Surrogate-model predictions for materials that may not exist (not first-principles results):

ML-DFT (r2SCAN) run on (100) RbKAs2O6 surface [C2/c], from the bulk band edges finished: ionization potential (IP) = 5.75 eV